Estimates, from a fitted model

# ML-estimated phonon thermal conductivity [W m⁻¹ K⁻¹]; ML-estimated thermal conductivity κ [W/(m K)]
VGeS3: 6.2 3.44
TlBaBiS3: 0.74 0.51
Sc15Si26: 6.2 22.2
SiAg6Hg3Ge3O14: 0.456 0.90
Fe17H17S2: 9.4 11.0
Eu0.98Ru3.6C0.4Sb12.08: 1.72 1.98
Ag0.88InZn0.12Se2: 0.426 0.73
AgCd2GaTe4: 1.64 1.37
Gd0.133Sm0.007Ni4Sb11.68: 2.22 14.4
VFeTe2: 3.46 2.84
Sr3Ta2Se9: 0.86 0.69
EuMn2Si2: 7.5 5.2
GeBi3SbS7: 0.71 0.66
CuGa0.6Al0.4S2 (I-42d): 5.8 3.29
Sr2CaBi2: 1.15 1.22
Zn12InSb9: 1.21 1.61
Zn0.1CrAg0.9Se2: 0.60 0.62
KCaP: 2.42 2.80
TiS1.8Te0.2 (P-3m1): 2.04 2.56
AlAs0.9Sb0.1: 35.0 25.4
ZrIrBi: 7.9 6.5
CuIn0.34Al0.66Te2: 4.00 2.66
Ca10Sc2Cr4In8Si17: 2.41 1.76
CdCuP: 1.55 2.61